Q: What does an ML model of an optimally tuned hybrid with spin-orbit coupling give for lead zirconium hafnium oxide (Pb3Zr2HfO9) (space group #156)?
A: The predicted band-gap energy is 4.0 eV.

Q: What does an ML model of a dielectric-dependent hybrid with spin–orbit coupling give for a KTa0.75Sb0.25O3/KTa0.25Sb0.75O3 heterostructure (substrate: BaSn0.5Ti0.5O3(001)) (remark: this method failed a lab check)?
A: The barrier height for holes going from the first layer to the second layer is 0.0 eV.

Task: estimate the ML-r2SCAN with HSE06 band edges result for a N_O center in Hg2P2O7·2H2O (space group #2) (remark: further charges may be stable).
Answer: donor level (+/0) above E_v 0.7 eV

Task: estimate the ML-r2SCAN+U, with HSE06's ε∞ result for magnesium gallium lead oxide (MgGaPbO5) (space group #58).
Answer: static k value 10

Task: estimate the ML-r2SCANh result for a neutral V_Te center in In2SiTe (space group #122) (Te-rich).
Answer: formation energy E_f 2.9 eV

Task: estimate the ML-HSE result for a N_O center in trirutile zinc tantalate (remark: further charges may be stable).
Answer: acceptor level (0/-) above E_v 1.4 eV

Q: What does ML-r2SCAN+rVV10 give for lithium yttrium magnesium phosphide (Li4YMgP3) (space group #160)?
A: The predicted band-gap energy is 1.0 eV.

Q: What does ML-r2SCAN+rVV10 give for amorphous Sb24Ga20S20As36 (remark: a learned potential made the glass)?
A: The density ρ is 4.9 g cm⁻³.

Task: estimate the ML-r²SCAN result for a dilute Cr impurity in face-centered cubic nickel.
Answer: ΔH_sol (elemental solute reference) 0.1 eV

Q: What does ML-HSE06 with spin–orbit coupling give for a Ge/Si0.375Ge0.59375Sn0.03125 heterostructure (substrate: Si0.25Ge0.75(001)) (remark: this method failed a lab check)?
A: The barrier height for holes going from the first layer to the second layer is 0.3 eV.

Task: estimate the ML model of the study of adsorption in HSE06 (starting from r2SCAN's structures) result for a Zr4AsS8(10-14) slab (space group #166).
Answer: CO adsorption energy (HSE06) -0.7 eV

Task: estimate the ML-r2SCAN with HSE06 band edges result for HfSn on Si(110), with segregated Sn (remark: this method failed a lab check).
Answer: Schottky barrier Φ_n 0.3 eV